Note: every value here is a machine-learned estimate of the named method's result; none was calculated or measured. Some random noise has been added.

Note on the Al_i defect at the interface of Si(111) with an overlayer of W (remark: an idealized interface): segregation energy per dopant atom with surrogate r2SCAN meta-GGA is about -2.2 eV.
At the surrogate HSE06 hybrid DFT level, the complex binding energy (neutral pair from neutral constituents, positive if bound) for the (Ti_Si–Al_Si) defect complex in silicon-I is about 0.3 eV.
In the case of a magnesium atom occupying a germanium lattice site complexed with an antimony atom occupying a germanium lattice site in zinc-blende GeSi (an ordered alloy), the binding energy (positive if they attract) (between neutral defects) from surrogate HSE06 hybrid DFT is 1.6 eV.
Here the work of adhesion (energy per area to part the interface into relaxed surfaces, leaving the impurity where the energy is lower) for Rh(001) bonded to fluorite-structured CaF2(111) with a sheet density of 2.0e14 chlorine atoms per cm² in between (remark: not checked against measurements) is given by surrogate r2SCAN meta-GGA as about 0.0 J m-2.
